ML estimates for possibly hypothetical materials (not simulated directly)

When a Sc interstitial in monoclinic strontium scandium fluoride (Sr2ScF7) (#14) (in the growth limit that most favours this defect) is calculated with ML-r²SCAN with HSE06 band edges (remark: further charges may be stable), the formation energy with Fermi level in mid gap is -2.61 eV.

When orthorhombic magnesium niobium oxide (MgNb3O6) (#71) is calculated with ML-r2SCAN, the mean linear thermal expansion at 300 K is 5.3 ppm/K.

When In0.75Al0.25As0.75Sb0.25/Al0.4375In0.5625As (substrate: GaSb(001)) is calculated with ML-HSE06 + SOC (remark: this method failed a lab check), the hole barrier from the first layer into the second is 0.20 eV.

We ran ML-r2SCAN on rhombohedral Sr8Sb10O27 (#148) (remark: without LO-TO splitting) and found that its highest zone-center phonon is 731 cm⁻¹.

When a neutral Ni vacancy in Ni5OF8 (Immm) (Ni-rich) is calculated with ML-r²SCAN+U, the formation energy is 4.66 eV.

When AgSc/Al2O3 is calculated with ML-r2SCAN (remark: a learned potential made the glass; this method failed a lab check), the effective work function is 3.47 eV.

We ran ML-r²SCAN+rVV10 on tetragonal calcium astatide (#87) (temperature: 300) and found that its mean lattice thermal conductivity with one isotope of each element at 300 K by the Boltzmann equation in r2SCAN is 0.66 W/(m K).

We ran ML-r²SCAN+rVV10 on amorphous Ta41Si32Al27 oxide (remark: a learned potential made the glass) and found that its density is 4.81 g/cm³.

When the Ti5Si3/ZnO(0001) contact is calculated with ML-r²SCAN with HSE06 band edges (remark: this method failed a lab check), the electron barrier is -0.82 eV.

When the Cu2As/Si(111) contact, with interfacial Er is calculated with ML-r2SCAN, the interface energy is -0.17 J/m².

We ran ML-r²SCAN+rVV10 on monoclinic Al3H4C5BrO5 (#14) and found that its predicted band gap is 3.50 eV.

We ran ML-r2SCAN on amorphous Si0.91Ta0.09O1.44N0.41 (remark: a learned potential made the glass) and found that its formation energy is -2.41 eV/atom.

When F-43m GaAs(110) on I-42d CuBS2(110) is calculated with ML-r²SCAN+rVV10 with HSE06 band edges, the valence offset (film less substrate) is 0.90 eV.

When orthorhombic Mg2Zn3SeS4 (#36) is calculated with ML-r2SCAN, the bulk modulus is 67 GPa.

When orthorhombic TiTaAl intermetallic (#62) is calculated with ML-r2SCAN, the formation energy is -0.26 eV per atom.

When the (Ru_Au + Au_Ru) defect complex in tetragonal Y6CoRu2Au3 intermetallic (#139) (charge: 0) is calculated with ML-r2SCAN, the energy to exchange two nearby atoms is 0.17 eV.

When a vacancy on the Ge sublattice in orthorhombic Sr5GeP2 (#19) (in the growth limit that most favours this defect) is calculated with ML-r²SCAN+rVV10 with HSE06 band edges (remark: further charges may be stable), the formation energy with Fermi level in mid gap is 0.71 eV.

When orthorhombic lanthanum niobium chloride (LaNbCl2) (#44) is calculated with ML-r2SCAN, the bulk modulus is 51.4 GPa.

We ran ML-r²SCAN+rVV10 with HSE06 band edges on monolayer HfS2 on Mg(0001) (remark: this method failed a lab check) and found that its electron barrier is 0.26 eV.

When a dilute Ba solute in Mo (Im-3m) is calculated with ML-r2SCAN, the heat of solution from its element is 6.23 eV.

When PbHfO3/KSb0.75Ta0.25O3 (substrate: BaSnO3(001)) is calculated with an ML model of a dielectric-dependent hybrid + SOC (remark: this method failed a lab check), the hole barrier from the first layer into the second is 1.00 eV.

We ran ML-r²SCAN+rVV10 with HSE06 band edges on Fm-3m NaCl(100) on R-3m MgGa2Se4(0001) and found that its valence offset (film less substrate) is -2.18 eV.

We ran ML-r²SCAN+rVV10 with HSE06 band edges on WS2(0001) deposited on rhombohedral BaTiO3(11-20) and found that its valence offset (film less substrate) is 1.74 eV.

When hexagonal V4GePSi2 (#187) is calculated with ML-r2SCAN, the shear modulus is 104 GPa.